ML-r2SCANh gives Bi3In12GdO24 (No. 5) a static dielectric constant of 18.
ML-r2SCANh predicts that PbNiSi2O6 (C2/c) has an estimated band gap of 4.5 eV.
ML-r2SCAN+rVV10 with HSE06 band edges predicts that the Pb (001)–X1 oxyorthosilicate-structured La2SiO5 (−101) interface has an electron barrier of 2.8 eV.
ML-r2SCAN+rVV10 gives hexagonal VP (10-10) on top of orthorhombic LaRhO3 (110) (remark: this method failed a lab check) a work of separation of 2.2 J/m².
ML-r2SCAN with hybrid band edges predicts that amorphous Ta0.9Al0.1O2.4 on monolayer MoTe2 (remark: a learned potential made the glass; this method failed a lab check) has an electron barrier of 0.5 eV.
ML-HSE gives CuCoCs2H6 (No. 164) an estimated band gap of 2.8 eV.
ML-r²SCAN predicts that ScTa2Re4Si (Pmm2) has a shear modulus of 110 GPa.
ML-r2SCAN+rVV10 gives Pt3O2 (R-3c) a bulk modulus of 232 GPa.
ML-r²SCAN gives the dilute limit of Ru doping in W a heat of solution from its element of 0.9 eV.
ML-r2SCAN+rVV10 gives a-Al2O3-SrO-P2O5 (34.3 mol% Al2O3 and 14.9 mol% P2O5, balance SrO) (remark: a learned potential made the glass) a Young's modulus of 70 GPa.
ML-r²SCAN predicts that a-B0.78N0.18H0.04 (density 2.418 g/cm³) (remark: a learned potential made the glass) has a static dielectric constant of 13.
ML-r2SCAN+U predicts that NiZnF4 (No. 15) has a shear modulus of 37 GPa.
ML-r2SCAN with HSE06's shift predicts that amorphous N83B17 oxynitride with 16% N (remark: a learned potential made the glass; this method failed a lab check) has an estimated Tauc gap of 4.2 eV.
ML-r2SCAN+rVV10 gives a-Te46Ge38As10Sb6 (remark: a learned potential made the glass) a Young's modulus of 28 GPa.
ML-r²SCAN predicts that Y and Zr on each other's sites in Zr3YC (Cmcm) (charge: 0) has an energy to exchange two nearby atoms of 0.8 eV.
ML-r2SCAN and r2SCAN+rVV10 predicts that KAl5O6(OH)4·2H2O (No. 41) has a static dielectric constant of 5.8.
ML-r2SCAN+rVV10 predicts that ZrHg2S4 (Cmmm) (remark: without LO-TO splitting) has a highest zone-center phonon of 350 cm-1.
ML-r²SCAN predicts that Ti5Ge4(302) (No. 92) has a work function of 4.3 eV.
ML-r²SCAN gives the (110) surface of TeGdTl2 (Fm-3m) a work function of 3.5 eV.
ML-r2SCAN with HSE06 band edges predicts that N on O's site in CaBi2O4 (C2/c) (in the growth that favours it most) (remark: further charges may be stable) has a formation energy with Fermi level in mid gap of 3.3 eV.
ML-HSE06 on a learned potential's paths gives Cd migration by the vacancy mechanism in Cd2TeS (P-4m2) (charge: 2, path: the easiest) a migration barrier of 0.7 eV.
ML-r²SCAN predicts that Ru3Zr deposited on amorphous HfO2 (remark: a learned potential made the glass; this method failed a lab check) has an effective work function of 4.0 eV.
ML-r²SCAN predicts that amorphous As64La17Sc11Y8 oxide (remark: a learned potential made the glass) has a formation energy of -2.5 eV/atom.
ML-r²SCAN predicts that V2NaRbO6 (No. 15) has a hole mass of 10 m_e.